crystal  symmetry  case  theory  VBM depth below vacuum [eV]
Sc4Hf3O12  P-1, triclinic  (112)-oriented surface  ML-r²SCAN  6.77
RbEu2Mg2H9  R-3m, rhombohedral  (11-23)-oriented surface  ML-r²SCAN+rVV10  2.47
K2Mg3H8  C2/m, monoclinic  (31-1)-oriented surface  ML-r²SCAN  5.01
SrAl2O4  P4122  (101) surface  ML-r²SCAN+U  5.42